Estimated by a model fitted to DFT

ML-estimated HSE run on monoclinic HfO2, nearest-neighbor Br_O–Vac_O pair finished: complex binding energy for neutral defects (> 0 is attractive) = 0.91 eV
surrogate HSE run on 4H-CSi in P63mc, nearest-neighbor K_Si–Vac_C pair finished: complex binding energy for (K_Si-Vac_C)^{2+} formed from K_Si^{0} + Vac_C^{2+} (> 0 is attractive) = 3.98 eV
ML-estimated HSE run on wurtzite GaN in P63mc, nearest-neighbor Be_i–Ni_i pair finished: complex binding energy for (Be_i-Ni_i)^{3+} formed from Be_i^{2+} + Ni_i^{+} (> 0 is attractive) = -0.91 eV
estimated HSE run on alpha-quartz O2Si, nearest-neighbor Be_Si–Cu_i pair finished: complex binding energy for Fermi level at the conduction band minimum (> 0 is attractive) = -0.51 eV
ML-estimated HSE run on c-Si, nearest-neighbor Ca_Si–S_Si pair finished: complex binding energy for neutral defects (> 0 is attractive) = 2.97 eV
ML-HSE run on wurtzite AlN, nearest-neighbor C_N–W_Al pair finished: complex binding energy for (C_N-W_Al)^{2+} formed from C_N^{0} + W_Al^{2+} (> 0 is attractive) = 2.68 eV
surrogate HSE run on β-Ga2O3 in C2/m, nearest-neighbor In_Ga–P_O pair finished: complex binding energy for Fermi level at the conduction band minimum (> 0 is attractive) = -0.05 eV
ML-predicted HSE run on B4 zinc(II) oxide, substitutional boron impurity at the zinc site adjacent to a substitutional manganese impurity at the zinc site finished: complex binding energy for neutral defects (> 0 is attractive) = 0.18 eV
ML-predicted HSE run on α-Al2O3 in R-3c, N on O's site next to interstitial Fe finished: complex binding energy for (N_O-Fe_i)^{0} formed from N_O^{-} + Fe_i^{+} (> 0 is attractive) = 1.01 eV